Estimates, from a fitted model

Columns: ML-estimated band gap [electron volts]; ML-estimated elastic modulus [GPa]
AgBr2IRb2 = 3.3, 18
LaOPSe2 = 2.1, 52
Sn0.8Se0.2O2 = 3.8, 140
Ag6In6S15Sb4Se3 = 1.8, 42
BaBi2Nb2O9 = 3.4, 140
OsSbS0.98O0.02 = 1.0, 240
Ta0.78Nb1.22Bi2PbO9 = 2.9, 140
ZrTe1.9Se0.1F12 = 5.6, 30
Ba2InLaTe5 (Cmc21) = 1.4, 43
Ba4In2Te9 = 1.1, 37
K4MgGe2F6 = 3.9, 51
Zn0.8982Mg0.0278In0.066Te1.008 (P63mc) = 2.1, 56
Cu2NaS6Te = 1.7, 40
TlIn5S6 = 1.8, 47
KSe2Y = 3.3, 62
ClO2V = 1.8, 44
Mg2S4Si = 4.3, 80
Ce0.2ClLa0.8Te = 1.5, 66
BaZrSe2.37S0.63 = 1.4, 72
Cu0.32Sm0.02Bi1.98Se3 (R-3m) = 0.65, 45
KLu7S10.98O0.02 = 2.4, 76
CsSn1.2Mo0.8O6 (Fd-3m) = 3.0, 120
K2DyCu3Te4 = 1.2, 41
NaSnN0.8As0.2 = 1.2, 72
O6P2S = 6.5, 34
BiGeRbSe4 = 1.4, 27
BiGaO6S = 4.0, 120
AgGeInTe4 = 0.8, 38
CaY2Ti3O10 = 3.4, 250
GeS7Sb4 = 1.6, 44
BaSbTe2.97Se0.03 = 0.62, 39
Ba5CaS6 = 3.6, 69